Neural-network predictions for materials that may not exist (not simulated directly):

compound; space group; method; bandwidth of hyperbolic dispersion [eV]
Sr2Ir9Si; P4/mmm; ML-DFT-r2SCAN; 0.000
monoclinic Zn5Ni4Si2; C2/m; ML-DFT-r2SCAN; 0.000
monoclinic Sn5As4B; P2/m; ML-DFT-r2SCAN; 0.006
monoclinic Li2AlZn2Ni2; Pc; ML-DFT-r2SCAN; 0.000